Estimated by a model fitted to DFT

* Immm V3B4(001) on P-3m1 CaZn2As2(0001): ML-predicted r²SCAN+rVV10 (remark: this method failed a lab check: work of separation) work of separation (WoS) 2.52 J m-2
* Sr(001) in contact with rock salt-type ZrC(110): ML-predicted r²SCAN+rVV10 (remark: this method has passed no lab check, and failed one on pairs that react) interfacial cleavage energy 2.16 J m-2
* tetragonal TiAl(001) on cubic Si(111): ML-predicted r²SCAN+rVV10 (remark: this method failed a lab check: work of separation) work of separation (WoS) 3.98 J m-2
* cubic TaC(100) on trigonal Ti2O(01-11): ML-predicted r²SCAN+rVV10 work of separation (WoS) 2.78 J m-2
* bcc Cr(100) on cubic MgAu(100): ML-predicted r²SCAN+rVV10 work of separation (WoS) 2.65 J m-2
* orthorhombic SrRuO3(010) on bcc Li(100): ML-predicted r²SCAN+rVV10 work of separation (WoS) 3.19 J m-2
* tetragonal Sn(100) on orthorhombic ScGe2(010): ML-predicted r²SCAN+rVV10 work of separation (WoS) 1.67 J m-2
* cubic Ti2C(111) on rock-salt NdTe(100): ML-predicted r²SCAN+rVV10 work of separation (WoS) 2.25 J m-2
* I-42d CuGaS2(110) on R-3m RbHoO2(10-14): ML-predicted r²SCAN+rVV10 work of separation (WoS) 0.64 J m-2
* NiAl(110) in contact with lithium niobate-type LiTaO3(11−20): ML-predicted r²SCAN+rVV10 (remark: this method failed a lab check: a work of adhesion's change between two substrates) interfacial cleavage energy 0.95 J m-2
* hexagonal NbN(10-10) on hexagonal Cd(0001): ML-predicted r²SCAN+rVV10 work of separation (WoS) 1.04 J m-2
* tetragonal VNi3(001) on monoclinic LaVO4(001): ML-predicted r²SCAN+rVV10 (remark: this method failed a lab check: work of separation) work of separation (WoS) 2.19 J m-2
* C2/m Sr2Ru3O10(10-1) on P21/m ZrSe3(001): ML-predicted r²SCAN+rVV10 (remark: this method failed a lab check: work of separation) work of separation (WoS) 0.44 J m-2
* trigonal Ho2O2Se(01-11) on rhombohedral Bi2GeTe4(0001): ML-predicted r²SCAN+rVV10 work of separation (WoS) 0.29 J m-2
* tetragonal Sn(110) on rhombohedral AgInO2(01-12): ML-predicted r²SCAN+rVV10 (remark: this method failed a lab check: work of separation) work of separation (WoS) 0.97 J m-2
* P213 RhSi(110) on Pnma CaZrO3(001): ML-predicted r²SCAN+rVV10 (remark: this method failed a lab check: work of separation) work of separation (WoS) 1.36 J m-2
* orthorhombic IrSi(011) on cubic Ni3Ge(100): ML-predicted r²SCAN+rVV10 work of separation (WoS) 4.37 J m-2
* body-centered tetragonal In(001) on rhombohedral NaInSe2(11-20): ML-predicted r²SCAN+rVV10 (remark: this method failed a lab check: work of separation) work of separation (WoS) 0.66 J m-2
* tetragonal Ta2Si(211) on hexagonal Ti5Si3(10-11): ML-predicted r²SCAN+rVV10 work of separation (WoS) 3.99 J m-2
* Ag(111) in contact with Mg-terminated aluminium diboride-type MgB2(0001): ML-predicted r²SCAN+rVV10 (remark: this method has passed no lab check, and failed one on pairs that react) interfacial cleavage energy 2.3 J m-2
* orthorhombic NbB(010) on C15 YRh2(110): ML-predicted r²SCAN+rVV10 work of separation (WoS) 4.56 J m-2
* fcc Ag(110) on tetragonal Ni2B(101): ML-predicted r²SCAN+rVV10 work of separation (WoS) 2.56 J m-2
* P42/mnm CoGa3(100) on Fm-3m BaO(100): ML-predicted r²SCAN+rVV10 (remark: this method failed a lab check: work of separation) work of separation (WoS) 1.05 J m-2
* Fm-3m DyH2(110) on Pnma Co2Si(100): ML-predicted r²SCAN+rVV10 work of separation (WoS) 3 J m-2